A fitted model's guesses for materials that may not exist (not simulated directly).

With ML-r2SCAN+U, we obtain for SrCa7Mn8O23 [Pm] a plasma frequency of 2.2 eV.

Calculations on Ca2IrCu2 [R-3m] with ML-r2SCAN yield a plasma frequency of 3.8 eV.

Calculations on Al6Zn9Ga8Mo10Pd6 [C2/m] with ML-r2SCAN yield a plasma frequency of 2.3 eV.

With ML-r2SCAN+rVV10, we obtain for Sc3Si4Bi3 [P63/mmc] a plasma frequency of 3.9 eV.

Calculations on NdNi2Sb2 [P4/nmm] with ML-r2SCAN yield a plasma frequency of 3.8 eV.

With ML-r2SCAN, we obtain for GaAu [P4/mmm] a plasma frequency of 9.0 eV.

With ML-r2SCAN, we obtain for U2WC2 [I4/mmm] a plasma frequency of 2.8 eV.

Calculations on Ni2AsSe2 [P63/mmc] with ML-r2SCAN+rVV10 yield a plasma frequency of 3.6 eV.

With ML-r2SCAN, we obtain for AgHf3Te6 [P-3m1] a plasma energy in r2SCAN of 2.5 eV.

With ML-r2SCAN, we obtain for CaMnFeGe2 [P4/nmm] a plasma frequency of 2.3 eV.

Calculations on LaTiSb [I4/mmm] with ML-r2SCAN yield a plasma frequency of 1.9 eV.

Calculations on RhPd2Pt [P63/mmc] with ML-r2SCAN yield a plasma frequency of 6.1 eV.